Source of all values: a machine-learned model estimating the named method's output, not calculations or measurements. Some random noise has been added.

For an overlayer of Bi(0001) on zircon-structured ZrSiO4(101) with a sheet density of 8.8e14 Mg atoms per cm² at the buried interface (remark: this method failed a lab check: a work of adhesion's change between two substrates), the relaxed work of separation expected from ML-r2SCAN+rVV10 is 1.3 J m⁻².
What does ML-DFT (r2SCAN) give for the relaxed film-substrate work of separation of Ti-ended aluminium diboride-structured TiB2(0001) covered first with 4.5 S atoms per square nanometre and then with Sr(001) (remark: not checked against measurements)? 1.82 J m⁻².
We consider the Cr(110)/orthorhombic perovskite-structured LaScO3(100) stack with 2.2e14 Cr atoms per square centimetre between the layers (remark: this method failed a lab check: a work of adhesion's change between two substrates), for which the ML-r2SCAN+rVV10 interfacial work of separation is about 1.7 J m⁻².
In this work, the relaxed work of separation (cost per unit area of detaching the film, with the impurity on the more favourable face) for NiAl(110) deposited over an amount of F equivalent to 0.21 ML on rutile-structured MgF2(100) (remark: this method failed a lab check: a work of adhesion's change between two substrates) at the ML-r2SCAN+rVV10 level is about 0.7 J m⁻².
